Estimates from a network trained on simulations (not simulated directly):

crystal; symmetry; method; remark; top zone-centre optical mode [1/cm]
LaYRh2Ga2; P-3m1, #164; ML-r2SCAN meta-GGA; without LO-TO splitting; 210
RhTi23O48; Cm, #8; ML-r2SCAN+U; without LO-TO splitting; 880
Al2Te2Se; R-3m, #166; ML-r2SCAN+rVV10; without LO-TO splitting; 376
Li2TiWO6; R3; ML-r2SCAN meta-GGA; without LO-TO splitting; 895
Hf4N5; I4/m, #87; ML-r2SCAN meta-GGA; without LO-TO splitting; 669
Al9Ga3Bi4O24; C2/m, #12; ML-r2SCAN+U; without LO-TO splitting; 931
(OF2)(PF5)(F2); Imm2, #44; ML-PBEsol+U; without LO-TO splitting; 1365
C14H11NO2S; P2/m, #10; ML-HSE06 hybrid DFT; without LO-TO splitting; 3252
Ta7S8; P-1, #2; ML-PBEsol+U; without LO-TO splitting; 388
Ba5SrMg2Si4O16; P3m1, #156; ML-r2SCANh; without LO-TO splitting; 1010
Cs3MnO3; P-1; ML-r2SCAN+U; without LO-TO splitting; 592
Na4Be3Tl4HgCl16; P21/m, #11; ML-r2SCAN+rVV10; without LO-TO splitting; 628
CoIn2S4; I-4, #82; ML-r2SCAN meta-GGA; without LO-TO splitting; 328
CaN2O4·2H2O; C2/c, #15; ML-r2SCAN+rVV10; without LO-TO splitting; 3651
BeZnSi2Sb4; I-4, #82; ML-r2SCANh; without LO-TO splitting; 463
BaGa4Se7; Cmce, #64; ML-r2SCAN+rVV10; without LO-TO splitting; 302
NiGa2Zn; P4/mmm, #123; ML-r2SCAN meta-GGA; without LO-TO splitting; 235
Mn4CrFe6AgF30; P-1, #2; ML-r2SCAN+U; without LO-TO splitting; 592
perovskite DyGaO3; -; ML-PBE0; without LO-TO splitting; 685
Ga2ScVO6; R3, #146; ML-r2SCAN+U; without LO-TO splitting; 688
Ca3EuRhO6; P-1, #2; ML-r2SCAN meta-GGA; without LO-TO splitting; 608
SrZnNbN3; Cc; ML-HSE06 hybrid DFT; without LO-TO splitting; 884
CoSn2Ge; Cmce, #64; ML-r2SCAN meta-GGA; without LO-TO splitting; 253
MnV2Cl3O3; C2/m, #12; ML-r2SCAN+U; without LO-TO splitting; 620